At the ML-r2SCAN+rVV10 level, C$_{16}$H$_{11}$P$_4$O$_3$Tc (space group P-1) shows a bandgap calculated with spin–orbit coupling (SOC) of 2.43 eV.

According to ML-r2SCAN+U, SrCaMnGaO$_5$ (space group C2) has a gravimetric heat capacity at constant volume (298 K) of 0.541 J/g·K.